Surrogate-model predictions

{"compound": "HfZrO4 (hafnium zirconate)", "space_group": "Pc, monoclinic", "system": "La–vacancy defect pair (LaZr–VZr), long-range-ordered alloy", "method": "ML-DFT-HSE06", "binding energy (energy cost of separating the pair) for La_Zr^{1-} + V_Zr^{0} ⇌ (La_Zr–V_Zr)^{1-} [eV]": 0.87}
{"compound": "4H-SiC", "space_group": "P63mc", "system": "B on C's site next to Pd on C's site", "method": "ML-DFT-HSE06", "binding energy (energy cost of separating the pair) for neutral pair from neutral constituents [eV]": 1.6}
{"compound": "GaN (gallium(III) nitride)", "system": "Be–Na defect pair (Be_Ga–Na_i)", "method": "ML-predicted DFT-HSE06", "binding energy (energy cost of separating the pair) for neutral pair from neutral constituents [eV]": 3.64}
{"compound": "Si2N2O", "space_group": "Cmc21", "system": "Sr on Si's site next to interstitial N", "method": "surrogate DFT-HSE06", "remark": "shallow levels aren't counted", "ε(0/1−) − Ev [eV]": 2.12}